Surrogate-model predictions

formula, functional, work of separation [J/m²]
hexagonal WC (10-10) grown on orthorhombic ScGe2 (021), ML-predicted r2SCAN+rVV10, 2.7